Properties predicted by machine learning for known or invented materials (not calculations)

When GeNi2Te2 (Pnma, no. 62) is calculated with ML-r2SCAN, the intrinsic resistivity at 300 K is 36.6 uOhm cm.
We ran ML-r2SCAN+rVV10 on BiVO4 (P2_1/m, no. 11) and found that its static dielectric constant κ is 36.0.